All values below are estimates from a machine-learned model of what the named method would give, not calculations or measurements. Some random noise has been added.

At the ML-estimated HSE06 hybrid DFT level, the binding energy (positive if they attract) (between neutral defects) for Se on P's site next to vanadium on Ga's site in zinc-blende GaP (F-43m) is 0.4 eV.
According to ML-estimated HSE06 hybrid DFT, the association energy (neutral defects, energy released on pairing) for B_Ge–Br_Ge in zinc blende Si0.5Ge0.5 (F-43m, cubic, ordered alloy structure) equals about 1.7 eV.
Modelling osmium (0001) in contact with molybdenum mononitride (10-10) (δ-MoN type) across an interface containing a sheet density of 1.2e15 B atoms per cm² (remark: not checked against measurements) with ML-estimated r2SCAN meta-GGA, one finds that the work of separation (relaxed separated slabs minus the joined interface, per unit area, with the impurity on its preferred side) is about 2.9 J m-2.
The ML-estimated r2SCAN meta-GGA functional places the segregation energy (negative when the best interface site is more stable than a site inside the semiconductor) for one Li atom in an interstitial position at the plane of contact between YRh2 and SiGe (001) (remark: an idealized interface) at -0.44 eV.
Note that the ML-estimated r2SCAN+rVV10 relaxed work of adhesion for an overlayer of cobalt aluminide (110) on V-ended vanadium diboride (0001) (aluminium diboride type) with Mn impurities at 7.1e14 cm⁻² at the buried interface (remark: this method has passed no lab check, and failed one on pairs that react) is about 3.69 J m-2.
We report the ML-estimated r2SCAN meta-GGA segregation energy per dopant atom for an extra Fe atom between lattice sites at an interface site in the lanthanum monogermanide/silicon (111) stack (remark: an idealized interface) as about -1.22 eV.
Here the best-site segregation energy (interface minus semiconductor interior) for one Te atom in place of a host Si atom in the interfacial region of Ta5B6 (relaxed from COD 1511648)/silicon (110) (remark: an idealized interface) is given by ML-estimated r2SCAN meta-GGA as -1.89 eV.
The value we adopt for the ML-estimated r2SCAN meta-GGA solute segregation energy (energy with the dopant at its preferred interface site less that with it in the semiconductor) of an extra O atom between lattice sites located at the germanium (001)/LaRu2 (relaxed from COD 1523459) boundary (remark: an idealized interface) is -2.5 eV.
Evaluating the binding energy Eb (energy cost of separating the pair) for neutral pair from neutral constituents for a C(i)-As(Hf) pair in ordered Hf0.5Zr0.5O2 (Pc, ordered alloy phase) with ML-estimated HSE06 hybrid DFT gives about 4.1 eV.
Our ML-estimated HSE06 hybrid DFT estimate of the association energy (energy cost of separating the pair) for neutral defects for the Ru-Li pair (Ru_Si–Li_i) in silicon (Si) is 1.44 eV.
Q: What is the ML-estimated r2SCAN meta-GGA relaxed interfacial work of separation for a layer of CuAu (101) on a substrate of cuprous oxide (111) (cuprite type) with 11.8 atoms/nm² of Zr sandwiched between them (remark: not checked against measurements)? A: 1.6 J m-2.
Evaluating the dopant segregation energy (positive if the dopant prefers the semiconductor interior to every interface site) for Be occupying one Si site at the interface that silicon (001) forms with PtIn2 (remark: an idealized interface) with ML-estimated r2SCAN meta-GGA gives -1.7 eV.
For the AgMg (110)/iridium oxide (100) (rutile type) boundary decorated with a sheet density of 1.4e15 H atoms per cm² (remark: not checked against measurements), ML-estimated r2SCAN meta-GGA gives the relaxed work of separation as 2.0 J m-2.
Applied to the tantalum digermanide/germanium (110) interface with one Pd atom in an interstitial position (remark: an idealized interface), ML-estimated r2SCAN meta-GGA gives the segregation energy (best interface site versus semiconductor bulk, negative values favour pile-up) as -2.00 eV.
If ML-estimated r2SCAN meta-GGA is used for Ge occupying one Si site at the silicon (110) face beneath a layer of gallium (α-gallium) (remark: an idealized interface), the resulting interfacial segregation energy (energy at the preferred interface site, taking the semiconductor interior as zero) is -0.10 eV.
Property: bulk-to-interface segregation energy; system: the Al interstitial in the interfacial region of tantalum disilicide (CrSi2 type)/germanium (111) (remark: an idealized interface); ML-estimated r2SCAN meta-GGA value: -2.8 eV.
